A fitted model's guesses for possibly hypothetical materials:

Calculations on GeNi₄S (C2/m, No. 12) with ML-r²SCAN yield a predicted VBM–CBM gap of 0.00 eV.
Calculations on PS₂Ti₃ (I4/mmm, No. 139) with ML-r²SCAN yield a predicted VBM–CBM gap of 0.00 eV.